Estimates, from a fitted model

Columns: ML-estimated band gap [eV]; ML-estimated highest phonon frequency [meV]; ML-estimated temperature of fusion [kelvins]; ML-estimated formation enthalpy [eV atom⁻¹]; ML-estimated atomic volume [Å³]
Ge7In3Na3Se20 = 2.2 39.9 894 -0.58 26.8
CsP0.04As0.96Se2 = 1.8 40.1 736 -0.69 34.5
Ag2BaS4Si = 2.4 64.3 1276 -1.06 22.8
BaLi2FeV2O8 = 1.7 115 1414 -2.52 12.53
Cs1.3Rb0.7KBiCl6 = 3.4 32.7 842 -1.76 34.0
NaNbTe2O7 = 3.5 111 1178 -1.84 14.49
SrAl0.95Ga0.05SiH = 0.64 153 1096 -0.46 19.33
Tl0.8Rb0.2Sn2I5 (I4/mcm) = 2.2 16.1 589 -0.59 38.4